# Values estimated by a neural network for real and hypothetical materials

Crystal & Symmetry & Theory & Volume [Å³/atom] \\
\hline
Y3Li3HfSe8 & R-3m & ML-r2SCAN+rVV10 & 23.9 \\
Ag1 Ga1 Zn4 & #63 & ML-optB86b-vdW & 15.7 \\
BaAlGaSe2O2 & P2/m & ML-r2SCAN+rVV10 & 21.6 \\
Pd3AgAu2 & Cmmm & ML-r2SCAN & 16.2 \\
Hf5 N24 Sc3 Ti12 & #148 & ML-r2SCAN & 10.8 \\
Be3 La2 Si2 & #12 & ML-r2SCAN & 18.8 \\
Ga4 La2 Ru3 Sn1 & #115 & ML-r2SCAN & 19.8 \\
Ag2AuMnS4 & Pmm2 & ML-r2SCAN+rVV10 & 22.0 \\
TlAgCeI6 & Pnnm & ML-r2SCAN+rVV10 & 41.4 \\
Mo4 Se3 & #1 & ML-r2SCAN+rVV10 & 18.7 \\
Co2 Ir18 Mn1 Ti3 & #83 & ML-r2SCAN & 13.9 \\
P2 Si1 & #1 & ML-r2SCAN+rVV10 & 20.9 \\